Learned estimates of DFT results for possibly hypothetical materials (not calculations):

When Li$_{5}$AgTa$_{2}$Te$_{8}$ in P$\bar{4}$2m is calculated with ML-r2SCAN+rVV10 (remark: without LO-TO splitting), the top zone-centre optical mode is 347 cm⁻¹.

We ran ML-r2SCAN+U on SrInNi$_{4}$IO$_{10}$ in P4mm (remark: without LO-TO splitting) and found that its top zone-centre optical mode is 727 cm⁻¹.